1. Ag2Ga2SeS3 (C2): ML-DFT (r2SCAN) hydrostatic charge coefficient dh (absolute value) 0.35 pC/N
2. BaMo4O16As2 (I-42m, #121): ML-r²SCAN+U hydrostatic charge coefficient dh (absolute value) 0.00 pC/N